compound, space group, system, method, remark, result
SnS, Pnma, "Sn-site vacancy, defect formation energy minimized over growth conditions", ML-r2SCAN+rVV10 with HSE06 band edges, further charges may be stable, formation energy with the Fermi level at midgap 0.67 eV
brownmillerite Sr2ScGaO5, -, "Sc-on-Ga antisite, defect formation energy minimized over growth conditions", ML-r2SCAN with HSE06 band edges, further charges may be stable, formation energy with the Fermi level at midgap 0.32 eV
SrW2TeO9, P21, "W on Te's site, in the growth that favours it most", ML-r2SCAN with HSE06 band edges, further charges may be stable, formation energy with the Fermi level at midgap 2.08 eV
Ca3AlN3, Pnma, "N-site C, defect formation energy minimized over growth conditions", ML-r2SCAN with HSE06 band edges, further charges may be stable, formation energy with the Fermi level at midgap 1.87 eV
BeSiAsP, Cc, Mn on Si's site, "an ML model of the study of a defect (r2SCAN, against HSE06's band edges, with one trapped carrier's self-interaction removed)", further charges may be stable, "defect formation energy for a midgap Fermi level, minimized over the allowed atomic chemical potentials 1.24 eV"
MgIn2SnAs4, I-42m, "As-site Al, defect formation energy minimized over growth conditions", ML-r2SCAN+rVV10 with HSE06 band edges, further charges may be stable, formation energy with the Fermi level at midgap 2.84 eV
SiC, F-43m, Cu in an interstitial position, "an ML model of the study of a defect (r2SCAN, against HSE06's band edges)", further charges may be stable, "defect formation energy for a midgap Fermi level, minimized over the allowed atomic chemical potentials 4.48 eV"
L-Mg2NF, -, "N-site C, defect formation energy minimized over growth conditions", ML-r2SCAN with HSE06 band edges, further charges may be stable, formation energy with the Fermi level at midgap 2.31 eV
Ca3Al2N4, C2/c, "C on N's site, in the growth that favours it most", ML-r2SCAN with HSE06 band edges, further charges may be stable, formation energy with the Fermi level at midgap 1.57 eV
Al2SiS, I-42d, "S-site P, defect formation energy minimized over growth conditions", ML-r2SCAN with HSE06 band edges, further charges may be stable, formation energy with the Fermi level at midgap 0.80 eV
CaSiO3, P2_1/c, "H in an interstitial position, defect formation energy minimized over growth conditions", ML-r2SCAN with HSE06 band edges, further charges may be stable, formation energy with the Fermi level at midgap 1.08 eV
ZnHo2S4, Fd-3m, "S-site P, defect formation energy minimized over growth conditions", ML-r2SCAN with HSE06 band edges, further charges may be stable, formation energy with the Fermi level at midgap 1.72 eV
Bi3O2S3, I4/mmm, Cu in an interstitial position, "an ML model of the study of a defect (r2SCAN+rVV10, against HSE06's band edges)", further charges may be stable, "defect formation energy for a midgap Fermi level, minimized over the allowed atomic chemical potentials 0.90 eV"
Cu2ZnGeS4, I-42m, "Be in an interstitial position, defect formation energy minimized over growth conditions", ML-r2SCAN with HSE06 band edges, further charges may be stable, formation energy with the Fermi level at midgap 3.03 eV
Sr2CaO3, P-3m1, "O-site S, defect formation energy minimized over growth conditions", ML-r2SCAN with HSE06 band edges, further charges may be stable, formation energy with the Fermi level at midgap 1.64 eV